Estimates from a network trained on simulations for real and hypothetical materials (not calculations):

Cs2AuF4 (space group No. 123), neutral F monovacancy, F-rich by ML-r²SCAN -> energy of formation 3.1 eV
Th2NiC (space group No. 63) by ML-r²SCAN -> plasma frequency ωp 3.9 eV
BaLaGaSe4 (space group No. 11) by ML-r²SCAN+rVV10 -> formation energy per atom -1.8 eV atom⁻¹
a-ZrO2 with a Tc3Ni metal gate by ML-r²SCAN (remark: a learned potential made the glass; this method failed a lab check) -> effective work function 4.3 eV
Gd2VMg8 (space group No. 109) by ML-r²SCAN -> G-modulus 24 GPa
Rb2SiS3 (space group No. 12) by ML-r²SCAN+rVV10 -> conduction-band effective mass 1.1 m_e
ordered Mg9Sc5Al0.5In1.5 (space group No. 8) by ML-r²SCAN -> predicted bandgap 0.0 eV
CoAl/ZnO(10-10) stack by ML-r²SCAN -> specific interface energy γi -0.6 J/m2
LuRu2Co(11-20) surface (space group No. 166) by ML-r²SCAN -> r2SCAN Ead(CO) -2.7 eV
β-Al1.25In0.5Ga0.25O3/β-(AlxGa1−x)2O3 (x = 0.375) heterostructure, pseudomorphic on β-AlIn0.25Ga0.75O3(001) by an ML model of a dielectric-dependent hybrid + SOC (remark: this method failed a lab check) -> barrier height for electrons going from the first layer to the second layer 0.2 eV
hexagonal cerium sesquioxide, neutral O monovacancy, O-rich by ML-r²SCAN -> energy of formation 6.3 eV
amorphous Zn49Fe48La3 oxide by ML-r²SCAN with HSE06's shift (remark: a learned potential made the glass; this method failed a lab check) -> predicted Tauc gap 3.4 eV
amorphous SiO2/HfO2 with an oxide layer of 75% Y and 25% Dy by ML-r²SCAN (remark: a learned potential made the glass; this method failed a lab check; the HfO2 is largely crystalline) -> shift in threshold voltage -0.39 V
LaS/AlN(000-1) stack by ML-r²SCAN -> specific interface energy γi 1.8 J/m2
Ta host with Bi solute at T = 400 K by ML-r²SCAN -> free energy of solute segregation to grain boundaries -0.8 eV
Ag2NiThS4 (space group C2/c) by ML-r²SCAN -> formation energy per atom -0.9 eV atom⁻¹